Machine-learning estimates for possibly hypothetical materials (not simulated directly):

Formula & Space group & Method & Result \\
\hline
YFeCoC2 & I-4m2 & ML-r²SCAN & interband imaginary permittivity ε″ at 2 eV 17.2 \\
MgAg9Ga2 & P4/mmm & ML-r²SCAN & A^U 3.4 \\